compound; space group; system; theory; result
Ni2Sc6Si; Immm; -; ML-r²SCAN; transverse sound speed 3.07 km/s
La2Pd4InP3; P-4m2; -; ML-r²SCAN; interband ε2 (0.75 eV) 33.4
Sc5WTi4; P4/mmm; -; ML-r²SCAN; elastic constant (C66) 34.0 GPa
Mg5Ca5P6ClF; P-1; -; ML-r2SCAN+SOC; valence spin splitting coefficient α 0.0000 eV Å
PdVSr2O6; P-1; -; ML-r2SCAN+U; distance to the next conduction band of its spin 0.17 eV
Al2Au3Pd4; C2/m; -; ML-r²SCAN; resistivity times mean free path 12.1 ×10⁻¹⁶ Ω m²
AlRbPF; P3m1; -; ML-r2SCAN shifted to the HSE06 gap; refractive index at 589 nm (across c) 2.30
NbZr2GaO8 (310); I-42m; from the bulk band edges; ML-HSE; electron affinity 3.48 eV